orthorhombic YCuTe2 [Pnma, #62]; ML-r²SCAN+rVV10; Young's modulus E: 61 GPa
tetragonal Y4Mg3Ag [P4/mmm, #123]; ML-r2SCAN; Young's modulus E: 67 GPa
monoclinic Pt2Au2Ga3 [C2/m, #12]; ML-r2SCAN; Young's modulus E: 93 GPa
Nb6Ir4N5 [P1]; ML-PBEsol; Young's modulus E: 397 GPa
tetragonal Ti2MnGa [P4/mmm, #123]; ML-r2SCAN; Young's modulus E: 209 GPa
orthorhombic C2H8N6O2 [Pna21, #33]; ML-r²SCAN+rVV10; Young's modulus E: 24.7 GPa
tetragonal HfTa2TiN4 [P4/mmm, #123]; ML-r2SCAN; Young's modulus E: 434 GPa
rhombohedral Cu3Ni3Se8 [R-3m, #166]; ML-r²SCAN+rVV10; Young's modulus E: 75 GPa